Task: estimate the ML-r2SCAN meta-GGA result for monoclinic intermetallic Ca3LaSn4 (space group P21, No. 4).
Answer: Poisson's ratio σ 0.25

Task: estimate the ML-r2SCAN meta-GGA result for monoclinic NbV3S8 (niobium vanadium sulfide) (space group Cm, No. 8).
Answer: Poisson's ratio σ 0.24

Task: estimate the ML-r2SCAN meta-GGA result for orthorhombic Fe2PdB (iron palladium boride) (space group Pnma, No. 62).
Answer: Poisson's ratio σ 0.34

Q: What does ML-r2SCAN meta-GGA give for monoclinic Ba3Zn2Cu4Ag4Au8 (space group Cm, No. 8)?
A: The Poisson's ratio σ is 0.37.

Q: What does ML-r2SCAN meta-GGA give for trigonal SrMgZnTeO6 (space group P-3, No. 147)?
A: The Poisson's ratio σ is 0.30.

Task: estimate the ML-r2SCAN meta-GGA result for monoclinic GdHf2V12Cd2Sn13 (space group P2/m, No. 10).
Answer: Poisson's ratio σ 0.23

Task: estimate the ML-r2SCAN+rVV10 result for monoclinic C4H14Br2NO8Sm (space group P21, No. 4).
Answer: Poisson's ratio σ 0.32

Q: What does ML-r2SCAN+rVV10 give for HfNbS4 (space group P-3m1)?
A: The Poisson's ratio σ is 0.22.

Q: What does ML-r2SCAN+rVV10 give for rhombohedral Bi3ScS6 (bismuth scandium sulfide) (space group R-3, No. 148)?
A: The Poisson's ratio σ is 0.36.

Q: What does ML-r2SCAN meta-GGA give for orthorhombic intermetallic CaAg3Rh2 (space group Cmmm, No. 65)?
A: The Poisson's ratio σ is 0.33.

Q: What does ML-r2SCAN meta-GGA give for tetragonal intermetallic CrRh6Sn (space group P4/nmm, No. 129)?
A: The Poisson's ratio σ is 0.29.

Task: estimate the ML-r2SCAN meta-GGA result for trigonal intermetallic Ag3In2 (space group P-3m1, No. 164).
Answer: Poisson's ratio σ 0.37